Rough figures, taken from calculations and perturbed at random.

Based on approximate r2SCAN meta-GGA, the per-defect segregation energy for a Σ5(210) grain boundary in Co with C at interstitial site 1 and substitutional P at the tight site (2-fold supercell) is estimated at -0.85 eV.
Estimated per-defect segregation energy for a Σ5(210) grain boundary in Cu with C in hole 1 and C in hole 2 (approximate r2SCAN (Ansatz, relaxing)): about -1.54 eV.
Here the per-defect segregation energy for the vacancy-containing Mo Σ7(123) boundary (compressed-site atom removed, cell repeated 2 times) is given by approximate LDA (VASP, on a learned potential's structure) as about -1.9 eV.
According to approximate r2SCAN (Ansatz, on a learned potential's structure, grain ang: 13, mesh ang: 32, relaxed ang: 9), the per-defect segregation energy for the Σ13(134) Ir grain boundary co-doped with C in interstitial position 3, F on the open Ir site and N on the tight Ir site equals about -1.27 eV.
Property: per-defect segregation energy; system: a Σ5(310) grain boundary in Cu with C in hole 2; approximate r2SCAN meta-GGA value: about -0.97 eV.
As for a Σ17(334) grain boundary in Mo with S in hole 3, the per-defect segregation energy with approximate r2SCAN meta-GGA comes out at -2.5 eV.
Going by approximate r2SCAN meta-GGA, the per-defect segregation energy for a Σ7 twist (111) grain boundary in Cu with its roomy atom taken out, in a 2-fold cell should be about -0.45 eV.
This section concerns the Rh Σ3(112) GB with two Cl interstitials (sites 1 and 3), whose per-defect segregation energy in approximate r2SCAN meta-GGA is about -1.82 eV.
[approximate HSE06 (VASP, on a learned potential's structure, coarse mesh)] The per-defect segregation energy for a Σ11(113) grain boundary in copper, modeled in a 3-fold cell with carbon in interstice 1 and host atoms replaced by carbon at the large-volume site and sulfur at the small-volume site is -0.91 eV.
Approximate r2SCAN (VASP, on a learned potential's structure, cutoff ev: 450, mesh ang: 32, semicore: True) per-defect segregation energy for the Ru(10-11) GB with C_i at site 1: about -0.50 eV.
According to approximate r2SCAN (VASP, on a learned potential's structure, coarse mesh), the per-defect segregation energy for a Σ5(310) boundary in molybdenum decorated with O in interstice 1, C in interstice 2 and S in place of the tight-site host atom equals about -1.9 eV.
